Throughout this document, values are a machine-learned model's estimates of what the named functional would produce, not calculations or measurements. Some random noise has been added.

Property: interfacial segregation energy; system: one Au atom in an interstitial position at the junction of ZrH and Si(110) (remark: an idealized interface); estimated r2SCAN value: -3.3 eV.
We consider a complex of an interstitial Cl atom and Mo occupying one Ge site at nearest-neighbour separation in rutile GeO2 (remark: all defects neutral), for which the estimated HSE06 defect-pair binding energy is 1.5 eV.
In the case of the 1NN complex of an interstitial Mn atom with substitutional Nb on the Si site in Si, the pair binding energy (energy of the isolated neutral defects minus that of the neutral pair) from estimated HSE06 is about 1.2 eV.
Estimated r2SCAN+rVV10 | a film of NiAl(110) on CoSi2(110) (fluorite structure) with 9.2e14 Cl atoms per square centimetre at the interface (remark: this method has passed no lab check, and failed one on pairs that react) | relaxed separation work (lower of the values for leaving the impurity on the film or on the substrate) | 0.4 J/m²
In estimated r2SCAN+rVV10, the relaxed work of separation associated with the Ag(111)/B-type pentoxide-type Ta2O5(100) interface after the addition of O at a coverage of 1/3 ML (remark: this method failed a lab check: a work of adhesion's change between two substrates) is 0.9 J/m2.
For the nearest-neighbour configuration of interstitial Ta and Si substituting for Ti in TiO2 (P42/mnm), we find the estimated HSE06 neutral-pair binding energy to be 1.4 eV.
With the estimated r2SCAN+rVV10 functional, the relaxed film-substrate work of separation for LiTaO3(10-10) (lithium niobate structure) coated with Au(111), with 2.8e14 B atoms per square centimetre at the boundary (remark: this method failed a lab check: a work of adhesion's change between two substrates) works out to 0.99 J/m².
Note that the estimated HSE06 binding energy (energy released when two neutral defects form a neutral pair) for a defect pair in 4H-SiC with an interstitial Li atom next to Sr substituting for Si is 2.65 eV.
Within estimated HSE06, the neutral-pair binding energy (positive when the pair is more stable than its separate neutral parts) for the Mo_i defect immediately neighbouring the Hf_i defect in rutile TiO2 comes to about -0.6 eV.
Property: defect-pair binding energy; system: substitutional Be on the Ge site next to Pt at a site normally held by Si in SiGe, ordered as zinc blende (the real alloy is random) (remark: all defects neutral); estimated HSE06 value: 0.2 eV.
Note on Nb(110) on polar orthorhombic hafnia-type HfO2(210) with Cl at a coverage of 0.60 ML trapped beneath the film (remark: not checked against measurements): relaxed separation work with estimated r2SCAN is 0.4 J/m².
Within the estimated HSE06 approximation, the defect binding energy (pair and separate parts all uncharged, positive means bound) for the O interstitial as a nearest neighbour of C at a site normally held by Ge in SiGe, ordered as zinc blende (the real alloy is random) takes the value 0.6 eV.
Result for HfO2 (Pca21) with vanadium substituting for Hf sitting right next to an empty Hf lattice site, estimated HSE06 level, complex binding energy (sum of the two neutral formation energies minus that of the neutral pair): 4.2 eV.
What does estimated r2SCAN give for the energy of segregation (dopant at the optimal interface site minus dopant in the semiconductor) of one Mo atom in an interstitial position at the ScRh (relaxed from COD 2310892)/SiGe(110) interface (remark: an idealized interface)? about -1.4 eV.
With the estimated HSE06 functional, the defect-pair binding energy (all species neutral, positive for attraction) for a single Li interstitial and one Ga atom in place of a host Al atom in adjacent positions in the θ-Al2O3 lattice works out to 1.2 eV.
Result for the Al_Si substitutional defect located at the Si(111)/PtIn2 boundary (remark: an idealized interface), estimated r2SCAN level, segregation energy (dopant energy at the best interface site minus that inside the semiconductor): about -1.55 eV.
